Machine-learning estimates, not calculations

Within ML-r²SCAN+rVV10, Pt₂Si(112) covered by CaAg(001) is found to have a work of separation of 2.84 J/m².